Machine-learning estimates:

ML-r²SCAN with HSE06 band edges run on monoclinic BiScO3, Bi-on-Sc antisite defect (Bi(Sc)), in the growth that favours it most (remark: further charges may be stable) finished: defect formation energy at mid-gap = 1.03 eV
ML-HSE06 hybrid DFT run on trigonal Lu2Mg6Zn4O13 in P3m1 finished: predicted band gap = 3.78 eV